Estimated by a model fitted to DFT

1. body-centered cubic W (110)/tetragonal Cu₂WS₄ (001): estimated r²SCAN+rVV10 (remark: this method failed a lab check: work of separation) interface separation energy 1.77 J/m2
2. rhombohedral B (112̄0)/cubic Y₂Ti₂O₇ (110): estimated r²SCAN+rVV10 interface separation energy 1.81 J/m2